FeCr2TiO6 [No. 131] / ML-r2SCAN+U and HSE06 / static dielectric constant κ: 18.6
Sr2Pd6Ge [No. 12], (10-1) surface / ML-DFT-r2SCAN / specific surface energy: 1.10 J/m2